Machine-learning estimates, not calculations

Task: estimate the estimated r2SCAN+rVV10 result for a PdGa(100)/Pt5Se4(001) stack.
Answer: work of interfacial separation 1.49 J m-2

Task: estimate the estimated r2SCAN+rVV10 result for a CoSn2(101)/Cu2MgSiSe4(010) stack (remark: this method failed a lab check: work of separation).
Answer: work of interfacial separation 0.69 J m-2

Task: estimate the estimated r2SCAN+rVV10 result for a WSi2(110)/PdSb2(111) stack.
Answer: work of interfacial separation 2.95 J m-2

Task: estimate the estimated r2SCAN+rVV10 result for a Hf2S(10-12)/NbGe2(0001) stack.
Answer: work of interfacial separation 3.39 J m-2

Q: What does estimated r2SCAN+rVV10 give for Cmcm LaRh(111) on Cmce CoGe2(110)?
A: The work of interfacial separation is 2.65 J m-2.

Task: estimate the estimated r2SCAN+rVV10 result for I4/mmm Y2BiO2(001) on Fd-3m Ca2Ta2O7(100) (remark: this method failed a lab check: work of separation).
Answer: work of interfacial separation 1.81 J m-2

Q: What does estimated r2SCAN+rVV10 give for a Ca3BiN(100)/AlF3(01-12) stack?
A: The work of interfacial separation is 1.51 J m-2.

Task: estimate the estimated r2SCAN+rVV10 result for a Nb2C(011)/Ti2C(111) stack.
Answer: work of interfacial separation 4.13 J m-2

Q: What does estimated r2SCAN+rVV10 give for a PdGa(111)/NiAl(111) stack?
A: The work of interfacial separation is 4.04 J m-2.

Task: estimate the estimated r2SCAN+rVV10 result for a film of Ru(0001) on MoN(10−11) (remark: this method has passed no lab check, and failed one on pairs that react).
Answer: work of separation (WoS) 4.05 J m-2

Task: estimate the estimated r2SCAN+rVV10 result for P63/mmc Ti2AlC(0001) on Fm-3m LuS(100).
Answer: work of interfacial separation 2.41 J m-2

Q: What does estimated r2SCAN+rVV10 give for a MgAu(110)/rhombohedral LaAlO3(10-14) stack (remark: this method failed a lab check: work of separation)?
A: The work of interfacial separation is 1.02 J m-2.

Task: estimate the estimated r2SCAN+rVV10 result for Ir(001) on TiO2-ended SrTiO3(001) (cubic perovskite structure) (remark: this method failed a lab check: a work of adhesion's change between two substrates).
Answer: work of separation (WoS) 1.92 J m-2

Task: estimate the estimated r2SCAN+rVV10 result for a HoRh(100)/Hf5Te4(110) stack.
Answer: work of interfacial separation 2.38 J m-2

Q: What does estimated r2SCAN+rVV10 give for Fm-3m Ni(111) on F-43m InP(111)B (remark: this method failed a lab check: work of separation)?
A: The work of interfacial separation is 2.9 J m-2.

Task: estimate the estimated r2SCAN+rVV10 result for a BiOBr(001)/Sb2Se3(100) stack.
Answer: work of interfacial separation 0.22 J m-2